These calculated values have been blurred a little, so none is exact.

In approximate r2SCAN, the energy of segregation per defect associated with a Σ27(115) grain boundary in Cu with S in hole 1 is -0.6 eV.
Question: For the hexagonal TaSi$_{2}$(0001)/trigonal Ge$_{2}$As$_{2}$Te$_{5}$(0001) interface (remark: this method failed a lab check: work of separation), what is the work of separation (WoS) in approximate r2SCAN+rVV10? Answer: about 1.16 J/m².
For the GaP/Si(001) interface, the E$_{c}$(GaP) - E$_{c}$(Si) expected from approximate HSE06 is 0.41 eV.
The short answer is that the approximate PBE0 charge-state transition level (0/2-) referenced to the VBM for nitrogen-site carbon neighboring an oxygen-on-nitrogen antisite ($\mathrm{C_{N}}$–$\mathrm{O_{N}}$) in sinoite (Si$_{2}$N$_{2}$O) (remark: C_N–O_N(0) has rearranged away from the named sites) is about 5.54 eV.
